amorphous Al₃₇Ge₂₀Se₄₃
functional: ML-r²SCAN+rVV10
remark: a learned potential made the glass
per-atom formation energy: -0.6 eV per atom

amorphous Zn54In33Sn13 oxide
functional: ML-r²SCAN+rVV10
remark: a learned potential made the glass
per-atom formation energy: -1.7 eV per atom

amorphous Ag₁₈Ge₉Te₇₃
functional: ML-r²SCAN+rVV10
remark: a learned potential made the glass
per-atom formation energy: 0.1 eV per atom

amorphous Co54Al25Si21 oxynitride with 28% N
functional: ML-r²SCAN+rVV10
remark: a learned potential made the glass
per-atom formation energy: -1.9 eV per atom

amorphous S₂₀Te₅₃Zr₂₇
functional: ML-r²SCAN+rVV10
remark: a learned potential made the glass
per-atom formation energy: -0.7 eV per atom

amorphous GeAlOxNy (Ge:Al = 65:35, O:N = 46:54)
functional: ML-r²SCAN+rVV10
remark: a learned potential made the glass
per-atom formation energy: -1.3 eV per atom

amorphous Zr₀.₅₃Si₀.₂₄Al₀.₂₃O₁.₈₈₅
functional: ML-r²SCAN+rVV10
remark: a learned potential made the glass
per-atom formation energy: -3.4 eV per atom

amorphous tantalum niobium oxide (Nb/(Ta+Nb) = 0.22)
functional: ML-r²SCAN+rVV10
remark: a learned potential made the glass
per-atom formation energy: -3.0 eV per atom

amorphous Fe59B33Hf8
functional: ML-r2SCAN meta-GGA
remark: a learned potential made the glass
per-atom formation energy: -0.1 eV per atom

amorphous Ti₀.₇₈B₀.₁₆Si₀.₀₆O₁.₉₂
functional: ML-r²SCAN+rVV10
remark: a learned potential made the glass
per-atom formation energy: -3.1 eV per atom

amorphous Ge₁₃S₇₃Si₁₄
functional: ML-r²SCAN+rVV10
remark: a learned potential made the glass
per-atom formation energy: -0.4 eV per atom

amorphous Al52Hf27Sc21 oxide
functional: ML-r²SCAN+rVV10
remark: a learned potential made the glass
per-atom formation energy: -3.5 eV per atom

amorphous H₃₃Hf₄₂N₂₅ (density 2.024 g/cm³)
functional: ML-r²SCAN+rVV10
remark: a learned potential made the glass
per-atom formation energy: -1.3 eV per atom

amorphous Ga₀.₄₈Si₀.₃₂B₀.₂O₁.₆₆
functional: ML-r²SCAN+rVV10
remark: a learned potential made the glass
per-atom formation energy: -2.4 eV per atom

amorphous B₁₂Co₈₀P₈
functional: ML-r2SCAN meta-GGA
remark: a learned potential made the glass
per-atom formation energy: 0.0 eV per atom

amorphous In₀.₅₆Mg₀.₁₅Ga₀.₁₅Si₀.₁₄O₁.₄₉₅
functional: ML-r²SCAN+rVV10
remark: a learned potential made the glass
per-atom formation energy: -2.1 eV per atom

amorphous Hf₀.₆₅Y₀.₂₁Bi₀.₁₄O₁.₈₂₅
functional: ML-r²SCAN+rVV10
remark: a learned potential made the glass
per-atom formation energy: -3.5 eV per atom

amorphous Sb₁₃Se₄₉Ti₃₈
functional: ML-r²SCAN+rVV10
remark: a learned potential made the glass
per-atom formation energy: -0.8 eV per atom

amorphous Te₀.₆₆Ge₀.₁₉Ga₀.₁₅O₁.₉₂₅
functional: ML-r²SCAN+rVV10
remark: a learned potential made the glass
per-atom formation energy: -1.3 eV per atom

amorphous Ga₀.₄₆Sn₀.₂₉Zn₀.₂₅O₁.₅₂
functional: ML-r²SCAN+rVV10
remark: a learned potential made the glass
per-atom formation energy: -1.8 eV per atom

amorphous Ta54Al30La11Si5 oxide
functional: ML-r²SCAN+rVV10
remark: a learned potential made the glass
per-atom formation energy: -3.2 eV per atom

amorphous Zn₀.₈₂Hf₀.₁₂Te₀.₀₆O₁.₁₈
functional: ML-r²SCAN+rVV10
remark: a learned potential made the glass
per-atom formation energy: -1.9 eV per atom

amorphous Al₀.₇Sr₀.₁₆La₀.₁₁Si₀.₀₃O₁.₄₃₅
functional: ML-r²SCAN+rVV10
remark: a learned potential made the glass
per-atom formation energy: -3.3 eV per atom

amorphous Ta₀.₈₂Ti₀.₁₄Si₀.₀₄O₂.₄₁
functional: ML-r²SCAN+rVV10
remark: a learned potential made the glass
per-atom formation energy: -3.1 eV per atom

amorphous H₁₉O₆Si₈W₆₇ (density 2.197 g/cm³)
functional: ML-r²SCAN+rVV10
remark: a learned potential made the glass
per-atom formation energy: 0.3 eV per atom

amorphous Zr₀.₆₉Ga₀.₂₆Nb₀.₀₅O₁.₈₉₅
functional: ML-r²SCAN+rVV10
remark: a learned potential made the glass
per-atom formation energy: -3.2 eV per atom

amorphous Ti90Al10 oxynitride with 26% N
functional: ML-r²SCAN+rVV10
remark: a learned potential made the glass
per-atom formation energy: -2.8 eV per atom

amorphous As₁₁P₄₂Se₁₃Te₃₄
functional: ML-r²SCAN+rVV10
remark: a learned potential made the glass
per-atom formation energy: 0.1 eV per atom

amorphous As₃₀S₁₁Se₅₉
functional: ML-r²SCAN+rVV10
remark: a learned potential made the glass
per-atom formation energy: 0.0 eV per atom

amorphous Y₀.₄₄Ta₀.₂₉Si₀.₂₇O₁.₉₂₅
functional: ML-r²SCAN+rVV10
remark: a learned potential made the glass
per-atom formation energy: -3.4 eV per atom

amorphous Zn₀.₆₁In₀.₂Hf₀.₁₉O₁.₂₉
functional: ML-r²SCAN+rVV10
remark: a learned potential made the glass
per-atom formation energy: -2.1 eV per atom

amorphous Fe₀.₇Co₀.₃ (density 2.023 g/cm³)
functional: ML-r²SCAN+rVV10
remark: a learned potential made the glass
per-atom formation energy: 0.1 eV per atom